Ir2Se [Pnma, no. 62]; ML-r2SCAN meta-GGA; bulk elastic modulus: 162 GPa
amorphous silicon-arsenic-sulfur (6 at.% Si, 24 at.% As and 70 at.% S); ML-r2SCAN+D3 (remark: a learned potential made the glass); formation energy per atom: -0.1 eV/atom
H6InNO6P2 [P63mc, no. 186]; ML-r2SCAN+rVV10; estimated electronic band gap: 5.0 eV
orthorhombic Cs2Se3(110)/tetragonal AgInSe2(101); ML-r2SCAN+rVV10 with HSE06 band edges; valence-band offset (film minus the substrate): 0.2 eV
Ag2PtTa [I4/mcm, no. 140]; ML-r2SCAN meta-GGA; elastic shear modulus: 54 GPa
Au4Cd3Si [I4/mmm], (100) surface; ML-r2SCAN+rVV10; surface energy: 0.8 J/m^2
O16S4Sr3Ti [I-4, no. 82], neutral O vacancy defect, O-rich regime; ML-r2SCAN+U; E_form: 2.7 eV
Ge2PbTe3 [Cmc21, no. 36]; ML-r2SCAN+rVV10; hole effective mass: 0.5 mₑ